Approximate values from a learned model:

Compound	Symmetry	Case	Method	Migration energy [eV]
ZnCdTe2	#115	V_Cd migration, ion charge: 2, path: the easiest	ML-HSE06 on a learned potential's paths	1.08
Ba12RhAu5	#12	V_Ba migration, path: the easiest	ML-r²SCAN+rVV10 on a learned potential's paths	0.67
La3As2Te	Immm	La migration by the vacancy mechanism, path: the easiest	ML-r²SCAN+rVV10 on a learned potential's paths	2.39
RhP3O9	#9	V_Rh migration, ion charge: 2, path: the easiest	ML-r²SCAN on a learned potential's paths	2.60
GdSn22NbO48	#35	migration of the niobium interstitial, ion charge: 2, path: the easiest	ML-r²SCAN on a learned potential's paths	1.97
enargite-type Cu3SbS4	-	V_Cu migration, ion charge: 1, path: the easiest	ML-HSE06 on a learned potential's paths	0.82
ZnNi2Fe(VO4)3	#74	migration of the zinc interstitial, ion charge: 2, path: the easiest	ML-r²SCAN+U on a learned potential's paths	0.40
CaB2	P6/mmm	B migration by the vacancy mechanism, path: the easiest	ML-r²SCAN on a learned potential's paths	2.15